Learned estimates of DFT results for real and hypothetical materials.

We ran ML-r2SCAN+rVV10 on amorphous Hf₀.₅₄Mg₀.₃₄Si₀.₁₂O₀.₆₆N₀.₆₆ (remark: a learned potential made the glass) and found that its ΔE_form is -2.40 eV atom⁻¹.
When tetragonal Ba₂OTe(001) deposited on monoclinic Ga₂O₃(100) is calculated with ML-r2SCAN+rVV10 (remark: this method failed a lab check), the work of separation is 0.47 J m⁻².
When the trigonal Li₂CeP₂(0001)/tetragonal BaTiO₃(210) interface is calculated with ML-r2SCAN+rVV10 with HSE06 band edges, the hole barrier from Li₂CeP₂ into BaTiO₃ is 2.07 eV.
When the (1 1 0) surface plane of BCd₂Hg in Cmcm, orthorhombic is calculated with ML-DFT (r2SCAN), the work function φ is 4.03 eV.
We ran ML-DD-RSH-CAM on Te vacancy in SrGeTe2 in R-3m (remark: further charges may be stable) and found that its acceptor ionization energy (1-/0) is 1.42 eV.
When the (1 1 5) surface plane of In₅MnY in P4/mmm, tetragonal is calculated with an ML model of the study of adsorption in HSE06+D4 (starting from r2SCAN's structures), the energy of adsorption of hydrogen from D4-corrected HSE06 is -0.23 eV.
We ran ML-r2SCAN+rVV10 on the (101̄1) surface plane of DyLiSe₂ in R3̄m, rhombohedral and found that its surface energy per unit area is 0.65 J m⁻².
We ran ML-HSEsol on Hf₂PbS₆Sr in Pmn2₁, orthorhombic (remark: without LO-TO splitting) and found that its highest Γ-point phonon frequency is 398 cm⁻¹.
When KO₂PaSe in P2₁, monoclinic is calculated with ML-hybrid DFT (HSE06), the electronic contribution to the dielectric constant is 4.31.
When K2ZrCl4F2 in C2/m is calculated with ML-r2SCAN+rVV10, the me* is 2.65 mₑ.
We ran ML-hybrid DFT (HSE06) on Si on Ga's site in ZnGa4As4S in R3m (remark: further charges may be stable) and found that its (0/1+) charge transition level above the VBM is 1.46 eV.
When CrF₇Sn in P1̄, triclinic is calculated with ML-r2SCAN+U, the hole effective mass mh* is 21.3 mₑ.
We ran ML-DFT (r2SCAN) on Bi₂Cs₄S₂SnZn in C2/m, monoclinic and found that its average lattice thermal conductivity κL at 300 K without isotope scattering (Boltzmann transport equation, r2SCAN) is 0.45 W/mK.
When the (0 0 1) surface plane of BaIr₃Y₄Zn in P4/nmm, tetragonal is calculated with ML-DFT-PBEsol, the surface energy per unit area is 0.20 J m⁻².
We ran ML-r2SCAN+rVV10 on MoSe₆W₂ in P3m1, trigonal (remark: without LO-TO splitting) and found that its highest Γ-point phonon frequency is 349 cm⁻¹.
We ran ML-DFT (r2SCAN) on amorphous Te₃₅As₂₈Ge₂₇P₁₀ (remark: a learned potential made the glass) and found that its static k value is 22.6.
When CoV16Si7O56 in R-3 is calculated with ML-DFT (r2SCAN), the shear modulus of elasticity is 45.8 GPa.
When the interface of InP with In₀.₂₅Al₀.₇₅As₀.₃₇₅P₀.₆₂₅, (001) orientation, at the in-plane lattice constant of GaAs is calculated with ML-HSE06 + SOC (remark: this method failed a lab check), the electron barrier from InP into In₀.₂₅Al₀.₇₅As₀.₃₇₅P₀.₆₂₅ is 0.25 eV.
When monolayer WSSe (S side down) on PdTe2 is calculated with ML-r2SCAN+rVV10, the work per unit area to rigidly separate the interface is 0.28 J m⁻².
We ran ML-r2SCAN+rVV10 on the (101̄1) surface plane of BaCu₂S₂ in P3̄m1, trigonal (from the bulk band edges) and found that its valence band maximum below the vacuum level is 3.46 eV.
We ran an ML model of a learned potential on amorphous Ta₀.₅₅Si₀.₄₅O₁.₅₇N₀.₄₇ and found that its mass density is 5.26 g cm⁻³.
When the (1 1 0) surface plane of P₂S₃ in Ia3̄, cubic is calculated with ML-r2SCAN+rVV10, the valence band maximum below the vacuum level is 6.03 eV.
When amorphous GeO₂-ZrO₂-B₂O₃-TiO₂ (molar ratio 78.1:11.5:4.2:6.2) is calculated with ML-r2SCAN+rVV10 (remark: a learned potential made the glass), the mass density is 3.71 g cm⁻³.
We ran ML-DFT (r2SCAN) on Fe₆O₂₄P₅V in Amm2, orthorhombic and found that its optical dielectric constant calculated with r2SCAN is 3.83.